Surrogate-model predictions

Crystal & Space group & Case & Functional & Result \\
\hline
NiSi2 & - & K_Si + V_Si complex, fluorite-type & ML-r2SCAN & long-range migration barrier 1.95 eV \\
CaF2 & Fm-3m & interstitial Mo diffusion, fluorite-type, charge +2 & ML-estimated r2SCAN & energy barrier for diffusion (excluding formation) 2.14 eV \\
In2O3 & - & Ti(i), q = +3, bixbyite & ML-predicted r2SCAN & migration barrier 1.48 eV \\
4H-SiC & - & interstitially diffusing Cu in the 0 charge state & ML-HSE06 & migration barrier 1.23 eV \\
TiSi2 & Fddd & Hf migration by the vacancy mechanism, C54, on Si's site, paired with a vacancy of Si & ML-predicted r2SCAN & rate-limiting migration barrier 1.68 eV \\
GaAs & - & Fe interstitial with charge +2, zinc-blende & ML-estimated r2SCAN & diffusion barrier 0.57 eV \\
β-Si3N4 & - & Fe interstitial with charge +3 & ML-predicted HSE06 & kinetic barrier to long-range diffusion 0.41 eV \\
SnO & P4/nmm & interstitial Mo atom in the +1 charge state, tetragonal & estimated HSE06 & migration barrier 1.03 eV \\
rhombohedral LaAlO3 & - & H_int^+1 & ML-predicted r2SCAN & energy barrier for diffusion (excluding formation) 0.5 eV \\
bixbyite Sc2O3 & - & interstitial Be atoms in charge state +2 & ML-estimated HSE06 & kinetic barrier to long-range diffusion 1.9 eV \\
monoclinic ZrO2 & - & Fe_Zr–V_Zr complex with charge 0 & ML-HSE06 & activation energy for migration 3.01 eV \\
ZnSe & F-43m & mobile interstitial W in charge state 0, zinc-blende & surrogate r2SCAN & migration barrier 1.1 eV \\
SiO2 & P3221 & migration of interstitial Au, α-quartz, charge 0 & surrogate HSE06 & hopping barrier for long-range diffusion 0.33 eV \\
ZnO & - & Ti on interstitial sites in charge state +4, wurtzite & estimated r2SCAN & hopping barrier for long-range diffusion 1.4 eV \\
AlN & P63mc & Co atom at an interstitial site with charge +2, wurtzite & ML-HSE06 & energy barrier for diffusion (excluding formation) 1.62 eV \\
HfO2 & - & interstitial C in the 0 charge state, polar orthorhombic & estimated HSE06 & hopping barrier for long-range diffusion 1.42 eV \\
Ag & Fm-3m & vacancy-mediated vanadium diffusion on the Ag sublattice, fcc & estimated r²SCAN & migration barrier 0.6 eV \\
MgO & Fm-3m & Re migration by the interstitial mechanism, rock-salt, charge +3 & ML-estimated r2SCAN & rate-limiting migration barrier 1.8 eV \\
SnO2 & P42/mnm & interstitial I atom [-1], rutile & ML-estimated HSE06 & long-range migration barrier 0.62 eV \\
BeO & - & Hf_Be-V_Be pair [0], wurtzite & ML-r2SCAN & long-range migration barrier 2.53 eV \\
GaP & - & +2 state of Ag_i, zinc-blende & ML-estimated HSE06 & migration barrier 0.6 eV \\
WSe2 & P63/mmc & P migration by the interstitial mechanism, bulk 2H, charge -1 & ML-r2SCAN & migration barrier 1.21 eV \\
GaN & P63mc & Mn substituting Ga and migrating via a Ga vacancy with charge -3, wurtzite & ML-r2SCAN & rate-limiting migration barrier 2.05 eV \\
Al2O3 & C2/m & vacancy-assisted Si on O sites (with V_O) [-2], θ-phase & estimated r2SCAN & migration enthalpy 4.29 eV \\